ML-r2SCAN gives TiSc3 [Immm] an intrinsic resistivity at 300 K of 99 μΩ-cm.
ML-r2SCAN predicts that MgZn3Cu3Ir [Immm] has an intrinsic resistivity at 300 K of 9.4 μΩ-cm.
ML-PBEsol predicts that Ni7Mn [Fm-3m] has an intrinsic resistivity at 300 K of 3.67 μΩ-cm.
ML-r2SCAN predicts that Heusler ScPt₂Al has an intrinsic resistivity at 300 K of 23.7 μΩ-cm.